Estimates, from a fitted model

ML-estimated atomic volume [Å³]
Cs5Se9Au2Ge3, 34.3
TiSi7S16 (No. 152), 23.6
V2Co9Ru4O14, 10.35
CrO4, 15.02
RbAg1.2Au0.8, 28.2
Sr4SiAs4, 28.8
Rb2VTlF6, 18.14
SiGa2H6NOF3, 11.35
Ba2Sr2TbGaO7 (No. 46), 16.37
Cs2NbCuS4, 30.7
CeGaCo, 18.79
LiHo3O5, 13.01
Sr3Cu5Ge8.8Si0.2O26, 12.80
SrZrSiIF9, 18.14
Cs2Ag0.5Na0.5InCl6, 29.5
Sc2ZnTiO6, 10.87
GaWHSeO7, 12.68
Cr3N6O8, 13.66
Sr2F2Fe1.95Pr0.05OSe2, 17.41
Ni2AsH12C5Cl3, 11.57
Gd4Pd1.41Mg0.59, 27.2
As2Cu5O10, 11.85
CeScSnPt (No. 216), 23.3
B2 DyCd, 25.6
BaPdI4, 39.2
MgInAu2, 18.90
Zn3Fe2Te5H12Br20, 24.4
Ca2Co2Ge3H4O12, 11.10
SrZr3Ge5Ni4, 16.56
NaAsSO5, 13.62
KMnAsO4·H2O (No. 31), 12.32
NaPH3Cl, 15.88